ML estimates for real and hypothetical materials (not simulated directly)

Within ML-r²SCAN, tetragonal La3ScMg4 intermetallic in P4/mmm is found to have a plasma frequency ωp of 2.68 eV. orthorhombic AsBa3Sb in Pnma was studied in ML-r2SCAN+rVV10, where its mh* equals 1.71 m0. Within ML-HSE, interstitial Al in AlO(OH) in P63mc (remark: further charges may be stable) is found to have a transition level ε(0/-) measured from the VBM of 6.06 eV. A neutral missing Hf atom in triclinic Ba4Hf3ZrO12 (barium hafnium zirconium oxide) in P-1 (Hf-rich) was studied in ML-r²SCAN, where its defect formation energy equals 16.25 eV. Within ML-r²SCAN, hexagonal Ti35N36 (titanium nitride) in P6/mmm is found to have a predicted E_gap of 0.00 eV. Sm0.6Si0.4O1.7 deposited on ML MoTe2 was studied in ML-r2SCAN with hybrid band edges (remark: a learned potential made the glass; this method failed a lab check; 4f levels left out), where its conduction-band offset (Sm0.6Si0.4O1.7 minus MoTe2) equals 2.54 eV. the Zn(0001)–ML ZrSe3 interface was studied in ML-r2SCAN+rVV10, where its work per unit area to rigidly separate the interface equals 0.73 J/m2. Im-3m Ta(110) on I4/mmm La2O2Te(101), fit 4 was studied in ML-r2SCAN+rVV10 with HSE06 band edges (remark: this method failed a lab check), where its Ec − EF at the interface equals 0.74 eV. Within ML-r²SCAN, a (310)-oriented surface of orthorhombic TlRh3O6 (thallium rhodium oxide) in Cmcm is found to have a surface energy per unit area of 0.92 J/m2. Within ML-r²SCAN, Ag3Cu3Ge2S8 in P1 is found to have a high-frequency dielectric constant of 9.3. F vacancy in Rb2ZnF5 in P4/mmm (in the growth that favours it most) was studied in ML-r2SCAN with HSE06 band edges (remark: further charges may be stable), where its formation energy for EF in the middle of the band gap equals 0.03 eV. A (100)-oriented surface of monoclinic CsCo2S3 (cesium cobalt sulfide) in P21/m (from the bulk band edges) was studied in ML-HSE, where its valence band maximum below the vacuum level equals 4.19 eV. Within ML-r2SCAN+rVV10 with HSE06 band edges, Ca(001)/Li2CO3(001) is found to have an Ec − EF at the interface of 1.41 eV. a TiSi2-type RuAl2(001)/tetragonal CdZnTe2(112) [zincblende (110)] junction was studied in ML-r2SCAN+rVV10 with HSE06 band edges, where its valence-band offset (RuAl2 minus CdZnTe2) equals 1.28 eV. tetragonal InO4Sb in I41/a was studied in ML-r²SCAN, where its shear modulus μ equals 59 GPa. A (10-10)-oriented surface of trigonal NaZnVF6 (sodium zinc vanadium fluoride) in P-31c (from the bulk band edges) was studied in ML-HSE, where its valence band maximum below the vacuum level equals 6.85 eV. La2GaTaO7 in Imma (at 300 K) was studied in ML-r²SCAN, where its lattice thermal conductivity without isotope scattering equals 2.60 W/(m·K). Within ML-r2SCAN+rVV10 with HSE06 band edges, an orthorhombic Tl2BeF4(001)/tetragonal BaTiO3(110) junction is found to have a valence-band offset (Tl2BeF4 minus BaTiO3) of -0.54 eV. Within ML-r2SCAN with HSE06 band edges, TaAl3 on 3C-SiC(001) (remark: this method failed a lab check) is found to have an Ec − EF at the interface of 0.45 eV. amorphous Sr38Sn37Hf16In9 oxide was studied in ML-r2SCAN with HSE06's shift (remark: a learned potential made the glass; this method failed a lab check), where its predicted Tauc band gap equals 3.58 eV. AlAs0.125Sb0.875/In0.6875Al0.3125As on ZnTe(110) was studied in ML-HSE06+SOC (remark: this method failed a lab check), where its valence-band offset (AlAs0.125Sb0.875 minus In0.6875Al0.3125As) equals 0.30 eV. Within ML-r²SCAN, Ba2Y6Ga8O23 in P212121 (at 300 K) is found to have a lattice thermal conductivity without isotope scattering of 2.22 W/(m·K). Within ML-r2SCAN with HSE06 band edges, a missing Ti atom in orthorhombic TiO2 (titanium oxide) in Pbcn (at the defect's most favorable μ limit) (remark: further charges may be stable) is found to have a formation energy for EF in the middle of the band gap of 3.96 eV. Within ML-r²SCAN, LaSc8GaS10 in P-1 is found to have a predicted E_gap of 0.00 eV.